Estimates from a network trained on simulations for materials that may not exist.

| Compound | Space group | Case | Functional | Remark | Result |
|---|---|---|---|---|---|
| GaN–a-Zr₀.₉B₀.₁O₁.₉₅ interface | - | - | ML-r2SCAN with hybrid band edges | a learned potential made the glass; this method failed a lab check | conduction-band offset (Zr₀.₉B₀.₁O₁.₉₅ minus GaN) 1.45 eV |
| cubic Si₄C₃ | I2₁3 | (100) surface | ML-DFT-r2SCAN | - | surface energy γ 2.06 J/m^2 |
| a-Ga₃₆S₆₄ | - | - | ML-r2SCAN+D3 | a learned potential made the glass | estimated energy gap excluding band tails 2.29 eV |
| trigonal SnB₂Sb₂ | P-3m1 | (0001) surface | ML-r2SCAN+rVV10 | - | surface energy γ 0.21 J/m^2 |
| In2Rh2Al | C2/c | - | ML-DFT-r2SCAN | - | plasma frequency 3.79 eV |
| RbTmS₂(10-14) [R-3m]/WSe₂(0001) [P6₃/mmc] heterojunction | - | - | ML-r2SCAN+rVV10 with HSE06 band edges | 4f levels left out | valence-band offset (RbTmS₂ minus WSe₂) -0.21 eV |
| triclinic LiRaBeInTe₃ | P-1 | - | ML-r2SCAN+rVV10 | - | estimated electronic band gap 1.42 eV |
| monoclinic CuI₂H₆SCl | P2₁/c | (100) surface | ML-r2SCAN+rVV10 | - | IP 5.32 eV |
| AlGaN (87.5% Al)/InAlN (18.75% In) heterojunction on ZnO(0001) | - | - | ML-HSE06 + spin-orbit coupling | this method failed a lab check | conduction-band offset (In₀.₁₈₇₅Al₀.₈₁₂₅N minus Al₀.₈₇₅Ga₀.₁₂₅N) -0.70 eV |
| orthorhombic Mg₃Al₁₄Ga₂Hg₃P₂₈ | Pmc2₁ | - | ML-HSEsol | - | high-frequency dielectric constant ε_∞ 8.8 |
| Sr2Mg2InGaO7 | Pnma | O migration by the vacancy mechanism, charge: -2, path: the easiest | ML-r2SCAN on a learned potential's paths | - | activation barrier for hopping 0.75 eV |
| Ta₂B deposited on ZnS(110) | - | - | ML-r2SCAN with HSE06 band edges | this method failed a lab check | φ_Bn 1.05 eV |
| rhombohedral Hf₆InN | R-3 | (0001) surface | ML-DFT-r2SCAN | - | WF 4.36 eV |
| Gd2(CN2)3 | R-3c | (11-23) surface | ML-DFT-r2SCAN | - | surface energy γ 0.65 J/m^2 |
| monoclinic BaTa₂O₃(PO₄)₂ | C2/c | - | ML-DFT-r2SCAN | - | m_h 5.2 m_e |
| triclinic HfMn₂(P₂O₇)₂ | P-1 | - | ML-r2SCAN+U | without LO-TO splitting | ω_max(Γ) 1259 cm-1 |